Machine-learning estimates.

Calculations on Mg4Al2Cu4TeS12 (No. 2) with ML-DFT (r2SCAN) yield an average lattice thermal conductivity κL at 300 K without isotope scattering (Boltzmann transport equation, r2SCAN) of 2.6 W/m·K.
Calculations on amorphous Ge–B–P–O (22.2 at.% Ge, 6.7 at.% B, 4.7 at.% P and 66.3 at.% O) with ML-r²SCAN with HSE06's shift (remark: a learned potential made the glass; this method failed a lab check) yield an estimated optical band gap (Tauc) of 5.3 eV.
With ML-DFT (r2SCAN), we obtain for a (1-10) slab of Gd3KO6 (No. 2) (from the bulk band edges) an ionization energy of 4.6 eV.
Calculations on amorphous GaGeSe (atomic ratio Ga:Ge:Se = 19:30:51) with ML-r²SCAN+D3 (remark: a learned potential made the glass) yield an energy of formation per atom of -0.3 eV atom⁻¹.
Calculations on SrMnC2 (No. 9) with ML-DFT (r2SCAN) yield a ΔHf of -0.1 eV atom⁻¹.
Calculations on a (0001) slab of CaIn2N2 (No. 166) with ML-DFT (r2SCAN) yield an ionization energy of 4.8 eV.
Calculations on a (011) slab of Pr2CoN3 (No. 71) with ML-DFT (r2SCAN) yield a F adsorption energy (r2SCAN) of -1.7 eV.
With ML-r²SCAN+rVV10, we obtain for AgAuAl2Te4 (No. 121) an estimated E_gap of 0.7 eV.
With ML-HSE06 + spin-orbit coupling, we obtain for the In0.1875Ga0.8125As0.4375Sb0.5625–CdSSe (18.75% Se) heterointerface on a (001) InP substrate (remark: this method failed a lab check) a hole barrier from the first layer into the second layer of 1.7 eV.
Calculations on an AgMg(110) coating on CaF2(110) (fluorite type) with ML-r²SCAN+rVV10 with HSE06 band edges yield an electron barrier height of 2.6 eV.
With ML-DFT (r2SCAN), we obtain for amorphous Si–La–B–O (18.5 at.% Si, 14.2 at.% La, 3.6 at.% B and 63.7 at.% O) (remark: a learned potential made the glass) a DC dielectric constant of 12.
Calculations on the InGaAs (56.25% In)–InAs heterointerface on a (001) InAs substrate with ML-HSE06 + spin-orbit coupling (remark: this method failed a lab check) yield an electron barrier from the first layer into the second layer of -0.1 eV.